These calculated values have been blurred a little, so none is exact

- hafnium silicate (I41/amd, tetragonal), defect pair of an O-site vacancy and Ti at the Hf position: approximate HSE06 association energy (EF at the VBM, > 0 is attractive) 0.67 eV
- diamond-cubic germanium (Fd-3m, cubic), defect pair of substitutional Ga and substitutional Al: approximate HSE06 (remark: Al_Ge–Ga_Ge(0) may not be converged) association energy (neutral pair from neutral constituents, > 0 is attractive) -0.55 eV
- quartz (silica) (P3221, trigonal), defect pair of P at the Si position and C at the Si position: approximate HSE06 (remark: the host may rearrange around C_Si–P_Si(-1)) association energy (C_Si^× + P_Si′ → (C_Si–P_Si)′, > 0 is attractive) 1.06 eV
- monoclinic HfO2 (P21/c), Ca on Hf's site next to Sr on Hf's site: approximate HSE06 (remark: the host may rearrange around Ca_Hf–Sr_Hf(-1); the host may rearrange around Ca_Hf(0)) association energy (Ca_Hf^× + Sr_Hf′ → (Ca_Hf–Sr_Hf)′, > 0 is attractive) 1.34 eV
- zinc-blende ZnS (F-43m, cubic), defect pair of a Zn-site vacancy and Al at the Zn position: approximate HSE06 (remark: the host may rearrange around Al_Zn–v_Zn(+1)) association energy (Al_Zn^• + V_Zn^× → (Al_Zn–V_Zn)^•, > 0 is attractive) 0.3 eV
- sapphire (alumina), defect pair of Zr at the Al position and C at the O position: approximate HSE06 association energy (EF at midgap, > 0 is attractive) 1.06 eV
- wurtzite aluminum nitride (P63mc, hexagonal), defect pair of C at the N position and C at the N position: approximate HSE06 (remark: C_N–C_N(+4) may not be converged; C_N(+5) may not be converged) association energy (EF at the VBM, > 0 is attractive) 2.18 eV
- silicon-I, defect pair of substitutional Se and substitutional Al: approximate HSE06 association energy (neutral pair from neutral constituents, > 0 is attractive) 2.11 eV
- ZnTe (F-43m), interstitial H next to interstitial H: approximate HSE06 association energy (H_i′ + H_i^• → (H_i–H_i)^×, > 0 is attractive) 2.6 eV
- ordered Hf0.5Zr0.5O2 (Pc, monoclinic), defect pair of a Hf-site vacancy and Ta at the Hf position, modeled as an ordered alloy: approximate HSE06 (remark: the host may rearrange around Ta_Hf–v_Hf(+1); v_Hf(0) can rearrange into a lower defect; the host may rearrange around v_Hf(0); v_Hf can rearrange into a lower defect) association energy (Ta_Hf^• + V_Hf^× → (Ta_Hf–V_Hf)^•, > 0 is attractive) 0.49 eV
- bixbyite indium oxide, defect pair of Zr at the In position and C at the O position: approximate HSE06 (remark: C_O–Zr_In(+7) may not be converged; C_O(+6) may not be converged) association energy (C_O^•••••• + Zr_In^• → (C_O–Zr_In)^•••••••, > 0 is attractive) -2.61 eV
- 4H-silicon carbide, defect pair of a H interstitial defect and Be at the Si position: approximate HSE06 association energy (neutral pair from neutral constituents, > 0 is attractive) 4.36 eV